Surrogate-model predictions

Crystal & Space group & System & Theory & Remark & Result \\
\hline
wurtzite AlN & P63mc & Ag on Al's site next to Mg on Al's site & ML-estimated HSE06 & shallow levels aren't counted & trap level E_t − E_v (-2/-3) 2.98 eV \\
α-Al2O3 & R-3c & S on O's site next to interstitial Mn & estimated HSE06 & shallow levels aren't counted & trap level E_t − E_v (+6/+5) 0.03 eV \\
Si & - & Te_Si-Pd_Si pair & ML-estimated HSE06 & shallow levels aren't counted & trap level E_t − E_v (+2/+1) 0.25 eV \\
4H-SiC & - & H_i-Ba_Si pair & ML-HSE06 & shallow levels aren't counted & trap level E_t − E_v (+1/0) 0.94 eV \\